Surrogate-model predictions

ML-DFT-HSE06 run on 2H-moly disulfide in No. 194, complex formed by molybdenum-site titanium and molybdenum-site titanium finished: binding energy (positive means attraction) for Fermi level at the conduction band minimum = -1.51 eV
ML-DFT-r2SCAN run on GeO2 in P42/mnm, I migration by the vacancy mechanism, rutile, on O's site, paired with a vacancy of O, charge +1 finished: migration barrier = 3.73 eV
surrogate DFT-HSE06 run on rhombohedral perovskite lanthanum aluminium oxide, complex formed by oxygen-site phosphorus and aluminum-site arsenic finished: binding energy (positive means attraction) for As(Al)[2+] + P(O)[-] → (As(Al)–P(O))[+] = 1.51 eV
surrogate DFT-HSE06 run on ferroelectric orthorhombic hafnium(IV) oxide, complex formed by hafnium-site sodium and hafnium-site arsenic finished: binding energy (positive means attraction) for neutral defects = 3.66 eV
ML-predicted DFT-HSE06 run on 4H-SiC in P63mc, Y on C's site next to interstitial F (remark: shallow levels aren't counted) finished: transition level ε(3+/2+) measured from the VBM = 0.15 eV
surrogate DFT-HSE06 run on monoclinic ZrO2 in P21/c, S on O's site next to Sc on Zr's site (remark: shallow levels aren't counted) finished: transition level ε(3+/+) measured from the VBM = 1.69 eV
surrogate DFT-HSE06 run on alpha-Al2O3 in R-3c, C on Al's site next to Sn on Al's site finished: binding energy (positive means attraction) for Fermi level in the middle of the gap = 0.37 eV
ML-estimated DFT-HSE06 run on Si2N2O in Cmc21, O on N's site next to interstitial Li (remark: shallow levels aren't counted) finished: transition level ε(0/2-) measured from the VBM = 5.26 eV
surrogate DFT-HSE06 run on wurtzite GaN in P63mc, P on N's site next to interstitial Cr finished: binding energy (positive means attraction) for Fermi level at the valence band maximum = 0.26 eV
ML-DFT-HSE06 run on beta-gallium sesquioxide in No. 12, complex formed by gallium-site zinc and gallium-site lutetium finished: binding energy (positive means attraction) for Lu(Ga)[0] + Zn(Ga)[0] → (Lu(Ga)–Zn(Ga))[0] = 0.09 eV
ML-predicted DFT-r2SCAN run on fcc gold in No. 225, migration of the Mg(Au)–V(Au) pair finished: migration barrier = 0.61 eV
ML-predicted DFT-HSE06 run on indium gallium zinc oxide in No. 10, complex formed by an interstitial cobalt atom and gallium-site arsenic, ordered alloy (remark: shallow levels aren't counted) finished: transition level ε(3+/+) measured from the VBM = 2.2 eV
ML-estimated DFT-HSE06 run on diamond cubic elemental silicon, complex formed by a substitutional zinc atom and a substitutional aluminum atom finished: binding energy (positive means attraction) for neutral defects = 1.17 eV
ML-predicted DFT-HSE06 run on rutile titanium(IV) oxide, complex formed by an interstitial sodium atom and titanium-site niobium (remark: shallow levels aren't counted) finished: transition level ε(2+/+) measured from the VBM = 3.15 eV
ML-predicted DFT-HSE06 run on zinc blende Si0.5Ge0.5, complex formed by an interstitial oxygen atom and germanium-site platinum, ordered alloy finished: binding energy (positive means attraction) for Fermi level at the conduction band minimum = 0.48 eV
estimated DFT-HSE06 run on ZrSiO4 in I41/amd, Li on Si's site next to Sb on Si's site (remark: shallow levels aren't counted) finished: transition level ε(2+/+) measured down from the CBM = 5.69 eV
surrogate DFT-HSE06 run on ZB gallium monoarsenide, complex formed by arsenic-site nitrogen and gallium-site lutetium finished: binding energy (positive means attraction) for neutral defects = 0.62 eV
ML-DFT-HSE06 run on zinc blende ZnSe in No. 216, complex formed by zinc-site titanium and selenium-site oxygen finished: binding energy (positive means attraction) for O(Se)[0] + Ti(Zn)[+] → (O(Se)–Ti(Zn))[+] = 0.25 eV
ML-DFT-HSE06 run on tetragonal tin(II) oxide, complex formed by an interstitial vanadium atom and a vacancy on the oxygen sublattice finished: binding energy (positive means attraction) for Fermi level in the middle of the gap = 0.95 eV
ML-predicted DFT-HSE06 run on diamond (carbon), complex formed by a substitutional rhenium atom and a substitutional phosphorus atom (remark: shallow levels aren't counted) finished: transition level ε(2+/+) measured from the VBM = 2.5 eV
ML-DFT-r2SCAN run on SiO2 in P3221, Zr migration by the interstitial mechanism, α-quartz, charge +4 finished: migration barrier = 1.05 eV
ML-DFT-HSE06 run on ordered Hf0.5Zr0.5O2 in No. 7, complex formed by zirconium-site antimony and zirconium-site magnesium, ordered alloy finished: binding energy (positive means attraction) for Mg(Zr)[0] + Sb(Zr)[+] → (Mg(Zr)–Sb(Zr))[+] = 0.38 eV
estimated DFT-HSE06 run on wurtzite AlN in P63mc, Ga on Al's site next to Se on N's site finished: binding energy (positive means attraction) for Ga(Al)[0] + Se(N)[0] + e⁻ → (Ga(Al)–Se(N))[-] = 0.48 eV
estimated DFT-HSE06 run on bixbyite In2O3 in Ia-3, P on O's site next to Ti on In's site finished: binding energy (positive means attraction) for P(O)[5+] + Ti(In)[+] → (P(O)–Ti(In))[6+] = -0.78 eV
estimated DFT-HSE06 run on hafnon (hafnium(IV) silicate), complex formed by hafnium-site magnesium and silicon-site copper (remark: shallow levels aren't counted) finished: transition level ε(2-/3-) measured down from the CBM = 4.95 eV
estimated DFT-r2SCAN run on fluorite-type calcium difluoride in No. 225, platinum interstitial migration, +1 charge state finished: migration barrier = 1.69 eV
estimated DFT-HSE06 run on cubic Sc2O3 in Ia-3, Ba on Sc's site next to interstitial Fe finished: binding energy (positive means attraction) for Ba(Sc)[-] + Fe(i)[2+] → (Ba(Sc)–Fe(i))[+] = 0.82 eV
estimated DFT-r2SCAN run on rhombohedral yttrium oxide fluoride in No. 166, gold interstitial migration, +1 charge state finished: migration barrier = 1.39 eV
ML-DFT-r2SCAN run on zinc blende ZnS in No. 216, migration of the Hf(Zn)–V(Zn) pair, neutral finished: migration barrier = 1.58 eV
ML-estimated DFT-r2SCAN run on bulk 2H-tungsten(IV) sulfide in No. 194, molybdenum interstitial migration, +1 charge state finished: migration barrier = 1.3 eV
surrogate DFT-HSE06 run on CuAu-type In0.5Ga0.5As, complex formed by indium-site yttrium and gallium-site molybdenum, ordered alloy finished: binding energy (positive means attraction) for Mo(Ga)[0] + Y(In)[0] → (Mo(Ga)–Y(In))[0] = 0.04 eV
ML-estimated DFT-HSE06 run on hexagonal lanthanum sesquioxide in No. 164, complex formed by a vacancy on the lanthanum sublattice and lanthanum-site manganese finished: binding energy (positive means attraction) for Mn(La)[-] + V(La)[3-] → (Mn(La)–V(La))[4-] = -0.12 eV